{"compound": "Sr3Cu2Zn2As4", "space_group": "P-3m1", "system": "(11-20) surface", "method": "ML-r2SCAN", "specific surface energy [J/m²]": 0.8}
{"compound": "HoNi4B(21-30) surface", "space_group": "P6/mmm", "method": "ML-r2SCAN", "specific surface energy [J/m²]": 2.2}
{"compound": "TlSbS(0001) surface", "space_group": "P-3m1", "method": "ML-r2SCAN+D4", "specific surface energy [J/m²]": 0.2}
{"compound": "TiSe (titanium monoselenide)", "space_group": "R-3m", "system": "(01-12) surface plane", "method": "ML-r2SCAN", "specific surface energy [J/m²]": 0.6}
{"compound": "Y7AuIn8Te16(102) surface", "space_group": "I-4", "method": "ML-r2SCAN", "specific surface energy [J/m²]": 0.3}
{"compound": "HfTi16V5C14(001) surface", "space_group": "C2/m", "method": "ML-r2SCAN", "specific surface energy [J/m²]": 2.4}
{"compound": "Lu4Cr3ReN8", "space_group": "C2", "system": "(021) surface", "method": "ML-r2SCAN", "specific surface energy [J/m²]": 1.8}
{"compound": "LaHfIn6(111) surface", "space_group": "P4/mmm", "method": "ML-PBEsol", "specific surface energy [J/m²]": 0.9}
{"compound": "Ba4CaAlGe4(102) surface", "space_group": "P4mm", "method": "ML-r2SCAN", "specific surface energy [J/m²]": 0.5}
{"compound": "SnMnPt2(104) surface", "space_group": "P4/mmm", "method": "ML-r2SCAN", "specific surface energy [J/m²]": 1.0}
{"compound": "GeZrF6(111) surface", "space_group": "Fm-3m", "method": "ML-r2SCAN", "specific surface energy [J/m²]": 0.1}
{"compound": "LiSc(131) surface", "space_group": "Cmmm", "method": "ML-r2SCAN", "specific surface energy [J/m²]": 0.9}
{"compound": "Sr6CdZr(ScO3)6(10-11) surface", "space_group": "R-3", "method": "ML-r2SCAN", "specific surface energy [J/m²]": 1.3}
{"compound": "Dy2Al(210) surface", "space_group": "Pnma", "method": "ML-r2SCAN", "specific surface energy [J/m²]": 1.2}
{"compound": "In2GeSe(110) surface", "space_group": "I-42d", "method": "ML-r2SCAN+rVV10", "specific surface energy [J/m²]": 0.6}
{"compound": "Ti5Zn8(110) surface", "space_group": "I-43m", "method": "ML-r2SCAN", "specific surface energy [J/m²]": 1.7}